Estimated by a model fitted to DFT

Q: What does surrogate HSE06 give for the complex formed by a Sb substitutional on Sn and a Na substitutional on Sn in cassiterite (SnO2)?
A: The pairing energy (Na(Sn)^• + Sb(Sn)^• → (Na(Sn)–Sb(Sn))^••, positive means attraction) is 0.07 eV.

Task: estimate the ML-predicted HSE06 result for the complex formed by Na at an interstitial site and a Mo substitutional on Si in Si2N2O (Cmc21, orthorhombic).
Answer: pairing energy (Mo(Si)^• + Na(i)^• → (Mo(Si)–Na(i))^••, positive means attraction) -0.44 eV

Q: What does ML-predicted HSE06 give for the complex formed by Co at an interstitial site and Cl at an interstitial site in rutile TiO2 (P42/mnm, tetragonal) (remark: shallow levels aren't counted)?
A: The (+1/+2) defect level above the top of the valence band is 2.35 eV.

Q: What does ML-HSE06 give for the complex formed by a Ti substitutional on B and a Fe substitutional on B in BN (F-43m, cubic)?
A: The pairing energy (EF at the CBM, positive means attraction) is 0.65 eV.

Task: estimate the estimated r2SCAN result for Cl migration by the vacancy mechanism in Sc2O3 (Ia-3) (bixbyite, on O's site, paired with a vacancy of O, charge +3).
Answer: migration barrier 1.64 eV

Q: What does ML-HSE06 give for the complex formed by a Te substitutional on O and a P substitutional on O in quartz (SiO2) (P3221, trigonal)?
A: The pairing energy (P(O)^• + Te(O)^× → (P(O)–Te(O))^•, positive means attraction) is 1.86 eV.

Q: What does surrogate HSE06 give for the complex formed by Cl at an interstitial site and a Zn substitutional on In in bixbyite In2O3 (remark: shallow levels aren't counted)?
A: The (0/+1) defect level above the top of the valence band is 0.5 eV.

Task: estimate the ML-HSE06 result for the complex formed by Cr at an interstitial site and a F substitutional on O in HfO2 (Pca21, orthorhombic) (remark: shallow levels aren't counted).
Answer: (+4/+5) defect level above the top of the valence band 1.06 eV

Q: What does ML-predicted HSE06 give for Y on Zr's site next to interstitial Co in HfZrO4 (Pc) (an ordered alloy)?
A: The pairing energy (neutral pair from neutral constituents, positive means attraction) is 3.94 eV.

Q: What does ML-estimated HSE06 give for the complex formed by a Na substitutional on Al and an Ag substitutional on Al in rhombohedral perovskite LaAlO3?
A: The pairing energy (Ag(Al)^× + Na(Al)^× → (Ag(Al)–Na(Al))^×, positive means attraction) is 0.67 eV.

Task: estimate the ML-estimated HSE06 result for the complex formed by a F interstitial and a P substitutional on F in CaF2 (Fm-3m, cubic).
Answer: pairing energy (neutral pair from neutral constituents, positive means attraction) 4.14 eV

Task: estimate the estimated HSE06 result for the complex formed by a Zr substitutional on Al and a Mn substitutional on Al in alpha-Al2O3.
Answer: pairing energy (Mn(Al)′ + Zr(Al)^• → (Mn(Al)–Zr(Al))^×, positive means attraction) 0.89 eV